# Properties predicted by machine learning (not simulated directly)

amorphous Se₈₂Sb₁₈ by an ML model of a learned potential → dens. 4.69 g/cm^3
intermetallic Ru₂CrIn (#225), (110) surface by an ML model of the study of adsorption in HSE06 (starting from r2SCAN's structures) → energy of adsorption of OH from the Heyd–Scuseria–Ernzerhof (HSE06) functional -0.60 eV
amorphous Zr60Ga22Co18 oxide by ML-r2SCAN (remark: a learned potential made the glass) → εs 19.7
amorphous Sb19Ga9As72 by ML-HSE06 (remark: a learned potential made the glass) → predicted Eg (without band tails) 1.56 eV
CsTcO4 (Pnma), (301) surface, from the bulk band edges by ML-r2SCAN → IP 7.90 eV
Cu(111)/C49-type HfSi₂(111) by ML-r2SCAN+rVV10 (remark: this method failed a lab check) → W_sep 2.77 J/m2
lanthanum yttrium zinc silicide LaYZn₂Si₂ (#156) by ML-r2SCAN → plasma frequency 2.88 eV
Ge₄HfO₁₀ (#12) by ML-r2SCAN → mh* 2.08 mₑ
GaAs₁₋ₓPₓ (x = 0.9375)/Zn₀.₆₂₅Mg₀.₃₇₅S₀.₆₈₇₅Se₀.₃₁₂₅ heterojunction, (001) orientation, at the in-plane lattice constant of InP by ML-HSE06 with spin–orbit coupling (remark: this method failed a lab check) → valence band offset (GaAs₀.₀₆₂₅P₀.₉₃₇₅ relative to Zn₀.₆₂₅Mg₀.₃₇₅S₀.₆₈₇₅Se₀.₃₁₂₅) 1.19 eV
K2GeTe4 (P21/c), (100) surface by ML-r2SCAN → IP 4.77 eV
GeIn₂K₂Se₄U (#107) by ML-r2SCAN+rVV10 → bulk modulus B0 32.7 GPa
ordered InAs₀.₇₅P₀.₂₅ (#215), (100) surface by an ML model of the study of adsorption in HSE06+D4 (starting from r2SCAN's structures) → E_ads(H) from HSE06+D4 0.20 eV
intermetallic Zr₂TiPt₆Al₃ (#139), (100) surface by ML-r2SCAN → E_vac − EF 4.42 eV
Cu₂NO₁₃W₃ (#111), (101) surface by ML-r2SCAN → IP 7.35 eV
BaₓCa₁₋ₓHfO₃ (x = 0.5)/SrZrO₃ heterojunction, (001) orientation, at the in-plane lattice constant of SrTiO₃ by an ML model of a dielectric-dependent hybrid with spin–orbit coupling (remark: this method failed a lab check) → conduction band offset (SrZrO₃ relative to Ba₀.₅Ca₀.₅HfO₃) -0.12 eV
amorphous Sb57La43 oxide by ML-HSE06 (remark: a learned potential made the glass) → predicted E_gap (incl. tail states) 4.16 eV